README: all listed values are machine-learned estimates of what the stated method would give and should not be cited as calculations or measurements. Some random noise has been added.

With exchange and correlation described by ML-estimated r2SCAN, the best-site segregation energy (interface minus semiconductor interior) for the Tl/Si(001) interface with C at a site normally held by Si (remark: an idealized interface) is -0.1 eV.
For reference, the ML-estimated r2SCAN segregation energy for a single Fe interstitial at the interface of Si(110) with an overlayer of ScRh3 (relaxed from COD 2310176) (remark: an idealized interface) is -2.6 eV.
Question: For an interface between ErAu and Si(111) containing a substitutional Bi atom (remark: an idealized interface), what is the segregation energy per atom (most stable interface position minus a position inside the semiconductor) in ML-estimated r2SCAN? Answer: -1.3 eV.
Question: For the O_S–Si_W pair in 2H-WS₂ (P6₃/mmc, no. 194), what is the pairing energy (positive if bound) for neutral defects in ML-estimated HSE06? Answer: about 0.7 eV.
Property: work of adhesion (energy per area to part the interface into relaxed surfaces, leaving the impurity where the energy is lower); system: the Ag(111)-on-YF3(001) interface carrying 11.5 atoms of B per square nanometre (remark: not checked against measurements); ML-estimated r2SCAN value: about 0.2 J m⁻².
